Approximate values: calculated results with some random noise added.

For the Hf_Ge-N_O complex in alpha-quartz germanium(IV) oxide, the binding energy (positive if they attract) (between neutral defects) expected from approximate hybrid DFT (HSE06) is about -0.4 eV.
The valence offset (film less substrate) obtained with approximate r2SCAN+rVV10 with HSE06 band edges for the GaP(110)/MgF2(100) heterointerface is 5.40 eV.
In this work, the hole barrier from the lower sheet into the upper for HfS2 on Bi2Te2S (remark: this method failed a lab check: barrier for holes) at the approximate r2SCAN+rVV10 with HSE06 band edges level is about 1.45 eV.
Here the segregation energy (from the interior of Al0.25Ga0.75N) for Cu_i at the Al0.25Ga0.75N/GaN(0001) heterointerface (2D concentration of 2.85×10¹⁴ atoms per cm²) is given by approximate DFT (r2SCAN) as -0.06 eV.
The approximate r2SCAN with HSE06 band edges data give the hole barrier for Ti5Si3 on diamond(001) (remark: this method failed its lab check) as about 2.37 eV.
Using approximate r2SCAN+rVV10, we find that the unrelaxed work of separation for Bi2Te3 monolayer supported on 1T-TaS2 is 0.1 J/m².
What does approximate HSE06 + spin-orbit coupling give for the shift of the electron barrier of P for Ge in the film (site 3, with 5 Ti and 2 Ge as neighbours) at a contact of amorphous Ti0.50(Si,Ge)0.50 on Si0.5Ge0.5, sample 3? 0.2 eV.
The short answer is that the approximate DFT (r2SCAN) migration barrier (in all three dimensions) for diffusion of the As_Si-v_Si complex in carborundum (F-43m, 3C, +1 charge state) (remark: In r2SCAN the search met a form with two or more host atoms on other elements' sites, 2.7 eV under the path's top; The program warned of excitonic_instability at the lowest form or on the highest hop, so an electronic state may not be the lowest; At the highest saddle the closed shell isn't the lowest electronic state; If the spin changes on the way, to 2 unpaired electrons, the barrier in r2SCAN could be as low as 5.59 eV; If the spin changes on the way, to 2 unpaired electrons, the barrier in HSE06 could be as low as 6.25 eV) is 6.0 eV.
The entry for the Sr_Hf-Y_Hf complex in ordered Hf0.5Zr0.5O2 (Pc, alloy in an ordered configuration) records the approximate hybrid DFT (HSE06) metastable transition level below conduction band (-2/-3) as about 4.2 eV.
For the Ca_Ga-Li_Ga complex in wurtzite gallium mononitride (P6_3mc), the approximate hybrid DFT (HSE06) transition level below conduction band (-2/-3) is 0.69 eV.
For reference, the approximate r2SCAN (VASP, on a learned potential's structure, mesh ang: 32) segregation energy per defect for a Σ11(113) grain boundary in rhodium, modeled in a 2-fold cell with phosphorus replacing the host atom at the small-volume site is about -0.4 eV.
Estimated work of separation for Sb2S3(100) on top of Ba4As2O(001) (approximate r2SCAN+rVV10): about 0.9 J/m².
Based on approximate hybrid DFT (HSE06), the valence band offset (In0.5Ga0.5P less GaAs) for the In0.5Ga0.5P/GaAs(001) heterojunction is estimated at -0.30 eV.
For the solute-vacancy binding energy (positive if they attract) of diffusion of the Zn_Cu-v_Cu complex in copper (Fm-3m, fcc), approximate DFT (r2SCAN) yields about 0.17 eV.
